{"formula": "Ta0.9La0.1O2.4/InAs interface", "xc": "ML-r2SCAN with hybrid band edges", "remark": "a learned potential made the glass; this method failed a lab check", "conduction band offset (Ta0.9La0.1O2.4 relative to InAs) [eV]": 2.69}